{"formula": "TlSr2CuHgO5", "sg": "P4/mmm, No. 123", "xc": "ML-r2SCAN+U", "N(EF) [per eV per atom]": 0.147}
{"formula": "Nb-Mo-Ru compound NbMoRu", "sg": "P4/nmm, No. 129", "xc": "ML-r2SCAN meta-GGA", "N(EF) [per eV per atom]": 0.633}
{"formula": "La-Cu-Pt compound LaCu3Pt2", "sg": "P6/mmm, No. 191", "xc": "ML-r2SCAN meta-GGA", "N(EF) [per eV per atom]": 0.268}
{"formula": "Ca-Mg-Y compound Ca3Mg7Y4", "sg": "C2/m, No. 12", "xc": "ML-r2SCAN meta-GGA", "N(EF) [per eV per atom]": 0.75}
{"formula": "Mg4PtAg2", "sg": "R-3m", "xc": "ML-r2SCAN meta-GGA", "N(EF) [per eV per atom]": 0.330}
{"formula": "Rh2CrSi (rhodium chromium silicide)", "sg": "Cmcm, No. 63", "xc": "ML-r2SCAN meta-GGA", "N(EF) [per eV per atom]": 0.480}
{"formula": "Sc-Pt-Pd compound Sc5Pt2Pd", "sg": "I4/mcm, No. 140", "xc": "ML-r2SCAN meta-GGA", "N(EF) [per eV per atom]": 0.89}
{"formula": "Ba5YPd4", "sg": "C2/m", "xc": "ML-r2SCAN meta-GGA", "N(EF) [per eV per atom]": 0.544}